These calculated values have been blurred a little, so none is exact

- m-hafnia, La–N defect pair (La_Hf–N_O): approximate HSE06 binding energy (positive if they attract) (La_Hf(-1) + N_O(-1) → La_Hf–N_O(-2)) -0.54 eV
- 4H-silicon carbide in #186, vacancy–O defect pair (Va_Si–O_i): approximate HSE06 (remark: v_Si–O_i can rearrange into a lower defect; v_Si can rearrange into a lower defect) binding energy (positive if they attract) (v_Si(0) + O_i(+1) → v_Si–O_i(+1)) 3.82 eV
- boron nitride (BN) in #216, Co_i diffusion, zinc-blende, q=+1, unpaired electrons: 2: approximate r²SCAN migration barrier (in all three dimensions) 1.2 eV
- monoclinic ZrO2 in P21/c, N on O's site next to Si on Zr's site: approximate HSE06 (remark: N_O–Si_Zr(+5) can rearrange into a lower defect; N_O–Si_Zr(+5) may not be converged; N_O–Si_Zr(+4) has rearranged away from the named sites) transition level above valence band (+5/+4) 0.56 eV
- carbon (C) in #227, O–O defect pair (O_C–O_C): approximate HSE06 binding energy (positive if they attract) (between neutral defects) 4.44 eV
- gallium nitride (GaN), C–Li defect pair (C_N–Li_i): approximate HSE06 binding energy (positive if they attract) (C_N(-1) + Li_i(+1) → C_N–Li_i(0)) 0.83 eV
- HfZrO4 in Pc, Al on Zr's site next to Si on Hf's site, an ordered alloy: approximate HSE06 (remark: some electrons of Al_Zr–Si_Hf(-2) may be the host's own; some electrons of Al_Zr–Si_Hf(-3) may be the host's own) transition level above valence band (-2/-3) 5.06 eV
- alpha-Al2O3 in R-3c, Zr on Al's site: approximate HSE06 transition level below conduction band (+1/0) 1.76 eV